# Surrogate-model predictions for known or invented materials (not calculations)

ZnCd2SeTe2 (space group Imm2) by ML-r2SCAN+rVV10 -> bulk modulus B_0 49 GPa
AlSc on amorphous Al2O3 with 2 O/nm² between them by ML-r²SCAN (remark: a learned potential made the glass; this method failed a lab check) -> EWF 3.5 eV
GaYOxNy glass (Ga:Y = 80:20, O:N = 72:28) by ML-HSE06 (remark: a learned potential made the glass) -> estimated E_g (with band tails) 3.4 eV
NaZr6N2 (space group P-3m1) by ML-r²SCAN -> ΔE_f -0.8 eV/atom